Estimates, from a fitted model

Columns: ML-estimated enthalpy of formation from the elements [eV/atom]; ML-estimated bulk modulus [gigapascals]
Zn2SO4: -1.66 49.0
InAs3O9: -1.51 51
TiH5: -0.05 39.8
Ca(SNa)2: -1.75 40.9
Ge5Te7: -0.12 26.9
I0.03Ru0.97S1.95 (Pa-3): -0.69 188
MnC2: 0.30 125
Rb8Se9: -1.06 15.6
CoBr3 (R-3): -0.59 17.7
Dy2Mo3O9: -2.76 155
SrPd3: -0.47 104
PrAgSe2: -1.41 57
Ti5C3: -0.87 183
CeAs2: -1.14 73
PtCu4: -0.10 172
Ca3NiPd6: -0.60 111
Rb2TiO3 (C2/c): -2.65 45.4
CdPbO3: -1.14 136
AuAs: 0.03 63
SnNO2: -1.04 63
MnW: 0.05 243
RbAgTe (Pnma): -0.71 24.1
AsH8O8: -1.01 19.4
LuInO3: -2.91 172